Q: What does ML-r²SCAN give for Sn$_{3}$ZrO$_{8}$ (space group I$\bar{4}$2m)?
A: The mean κ$_{lat}$ at 300 K with no phonon–isotope scattering (r2SCAN phonon BTE) is 7 W m⁻¹ K⁻¹.

Q: What does ML-r²SCAN give for the (0001) facet of MnAs$_{2}$S$_{6}$ (space group P$\bar{3}$1m)?
A: The valence band maximum below the vacuum level is 6.2 eV.

Q: What does ML-r²SCAN give for a single Sn ↔ Ba site swap in BaCdSnO$_{4}$ (space group Cmm2) (charge: 0)?
A: The ΔE for site exchange of a nearby atom pair is 3.2 eV.

Task: estimate the ML-HSE06 result for KPbF$_{3}$ (space group R3c).
Answer: estimated VBM–CBM gap 5.3 eV